Rough figures, taken from calculations and perturbed at random

ordered Hf0.5Zr0.5O2 in Pc, no. 7, complex formed by an Al dopant on a Zr site and a Ta dopant on a Hf site (Al_Zr–Ta_Hf), atomically ordered alloy by approximate DFT-HSE06 -> pair binding energy for Al_Zr (q = -1) + Ta_Hf (q = +1) → (Al_Zr–Ta_Hf) (q = 0) (positive = bound) -0.02 eV
alpha-Al2O3 in R-3c, Ge on Al's site next to Ti on Al's site by approximate DFT-HSE06 -> pair binding energy for neutral pair from neutral constituents (positive = bound) -0.08 eV
wurtzite AlN in P63mc, O on N's site next to interstitial N by approximate DFT-HSE06 -> pair binding energy for O_N (q = +1) + N_i (q = -1) → (O_N–N_i) (q = 0) (positive = bound) 0.99 eV
zinc-blende InP in F-43m, P on In's site next to Sn on In's site by approximate DFT-HSE06 -> pair binding energy for P_In (q = +1) + Sn_In (q = +1) → (P_In–Sn_In) (q = +2) (positive = bound) -0.46 eV
GaN (gallium nitride), complex formed by a Si dopant on a Ga site and a N interstitial (Si_Ga–N_i) by approximate DFT-HSE06 -> pair binding energy for Si_Ga (q = +1) + N_i (q = +1) → (Si_Ga–N_i) (q = +2) (positive = bound) -0.61 eV
Si (silicon), complex formed by substitutional C and C in an interstitial position (C_Si–C_i) by approximate DFT-HSE06 -> pair binding energy for neutral pair from neutral constituents (positive = bound) 1.28 eV
monoclinic hafnium oxide in P2_1/c, no. 14, complex formed by a W dopant on a Hf site and H in an interstitial position (W_Hf–H_i) by approximate DFT-HSE06 -> pair binding energy for W_Hf (q = 0) + H_i (q = -1) → (W_Hf–H_i) (q = -1) (positive = bound) 0.37 eV
C-type scandium oxide, complex formed by an Al dopant on a Sc site and an Al dopant on a Sc site (Al_Sc–Al_Sc) by approximate DFT-HSE06 -> pair binding energy for Al_Sc (q = 0) + Al_Sc (q = 0) → (Al_Sc–Al_Sc) (q = 0) (positive = bound) -0.21 eV
4H-silicon carbide, complex formed by a Ti dopant on a Si site and a C-site vacancy (Ti_Si–V_C) by approximate DFT-HSE06 -> pair binding energy for Ti_Si (q = 0) + V_C (q = -1) → (Ti_Si–V_C) (q = -1) (positive = bound) 2.52 eV
hexagonal lanthanum oxide, complex formed by a Si dopant on a La site and an O-site vacancy (Si_La–V_O) by approximate DFT-HSE06 -> pair binding energy for neutral pair from neutral constituents (positive = bound) 0.46 eV
2H-MoS2 in P63/mmc, Cl on S's site next to a vacancy of Mo by approximate DFT-HSE06 (remark: Cl_S–v_Mo(-3) may not be converged; v_Mo(-3) may not be converged) -> pair binding energy for Cl_S (q = 0) + V_Mo (q = -3) → (Cl_S–V_Mo) (q = -3) (positive = bound) 2.06 eV
low quartz (silica), complex formed by a P dopant on a Si site and an O-site vacancy (P_Si–V_O) by approximate DFT-HSE06 -> pair binding energy for Fermi level at the conduction band minimum (positive = bound) 1.12 eV
rutile germanium dioxide, complex formed by an As dopant on a Ge site and a Si dopant on a Ge site (As_Ge–Si_Ge) by approximate DFT-HSE06 -> pair binding energy for neutral pair from neutral constituents (positive = bound) -0.18 eV
monoclinic ZrO2 in P21/c, Mg on Zr's site next to Si on Zr's site by approximate DFT-HSE06 (remark: the host may rearrange around Mg_Zr–Si_Zr(0)) -> pair binding energy for neutral pair from neutral constituents (positive = bound) 1.1 eV
zinc-blende SiGe in F-43m, B on Ge's site next to P on Si's site, an ordered alloy by approximate DFT-HSE06 (remark: P_Si(+1) can rearrange into a lower defect) -> pair binding energy for B_Ge (q = -1) + P_Si (q = +1) → (B_Ge–P_Si) (q = 0) (positive = bound) 0.21 eV
bixbyite indium oxide, complex formed by a Ge dopant on an In site and a N dopant on an O site (Ge_In–N_O) by approximate DFT-HSE06 -> pair binding energy for Ge_In (q = +1) + N_O (q = +2) → (Ge_In–N_O) (q = +3) (positive = bound) 0.66 eV
h-BN in P63/mmc, C on B's site next to O on N's site by approximate DFT-HSE06 -> pair binding energy for Fermi level in the middle of the gap (positive = bound) -1.62 eV
beta-silicon nitride, complex formed by a Hf dopant on a Si site and Si on the N site (Hf_Si–Si_N) by approximate DFT-HSE06 -> pair binding energy for Hf_Si (q = 0) + Si_N (q = -1) → (Hf_Si–Si_N) (q = -1) (positive = bound) -0.07 eV
C in Fd-3m, P on C's site next to a vacancy of C by approximate DFT-HSE06 -> pair binding energy for neutral pair from neutral constituents (positive = bound) 8.35 eV
beta-gallium oxide in C2/m, no. 12, complex formed by a Zr dopant on a Ga site and an O-site vacancy (Zr_Ga–V_O) by approximate DFT-HSE06 (remark: Zr_Ga–v_O(+3) has rearranged away from the named sites) -> pair binding energy for Fermi level in the middle of the gap (positive = bound) -0.58 eV
InGaZnO4 in P2/m, Si on Ga's site next to Sn on Ga's site, an ordered alloy by approximate DFT-HSE06 -> pair binding energy for Si_Ga (q = +1) + Sn_Ga (q = +1) → (Si_Ga–Sn_Ga) (q = +2) (positive = bound) -0.25 eV
zinc-blende GaAs in F-43m, O on As's site next to Zn on Ga's site by approximate DFT-HSE06 -> pair binding energy for neutral pair from neutral constituents (positive = bound) 2.11 eV
rhombohedral lanthanum aluminate in R-3c, no. 167, complex formed by a Si dopant on an Al site and a La-site vacancy (Si_Al–V_La) by approximate DFT-HSE06 (remark: the host may rearrange around Si_Al–v_La(+2); a lower state of Si_Al–v_La(+2) may be missing) -> pair binding energy for Fermi level at the valence band maximum (positive = bound) 0.17 eV
AlAs (aluminum arsenide), complex formed by a Si dopant on an Al site and an Al-site vacancy (Si_Al–V_Al) by approximate DFT-HSE06 (remark: Si_Al–v_Al can rearrange into a lower defect; v_Al can rearrange into a lower defect) -> pair binding energy for Si_Al (q = +1) + V_Al (q = -2) → (Si_Al–V_Al) (q = -1) (positive = bound) 0.64 eV
cubic Y2O3 in Ia-3, Si on Y's site next to interstitial H by approximate DFT-HSE06 -> pair binding energy for Si_Y (q = +1) + H_i (q = +1) → (Si_Y–H_i) (q = +2) (positive = bound) 0.56 eV
cuprite (cuprous oxide), complex formed by a Cu-site vacancy and a Cu-site vacancy (V_Cu–V_Cu) by approximate DFT-HSE06 (remark: the host may rearrange around v_Cu–v_Cu(-1); the host may rearrange around v_Cu(0)) -> pair binding energy for V_Cu (q = -1) + V_Cu (q = 0) → (V_Cu–V_Cu) (q = -1) (positive = bound) 0.02 eV
ZnO (zinc oxide), complex formed by an In dopant on a Zn site and a S dopant on an O site (In_Zn–S_O) by approximate DFT-HSE06 (remark: the host may rearrange around S_O(+2)) -> pair binding energy for Fermi level at the valence band maximum (positive = bound) -0.06 eV
CuAu-type In0.5Ga0.5As, complex formed by a Sn dopant on an In site and a Zn dopant on a Ga site (Sn_In–Zn_Ga), atomically ordered alloy by approximate DFT-HSE06 -> pair binding energy for neutral pair from neutral constituents (positive = bound) 0.91 eV
GaSb (gallium antimonide), complex formed by a Te dopant on a Sb site and H in an interstitial position (Te_Sb–H_i) by approximate DFT-HSE06 (remark: the host may rearrange around Te_Sb–H_i(0)) -> pair binding energy for neutral pair from neutral constituents (positive = bound) 1.13 eV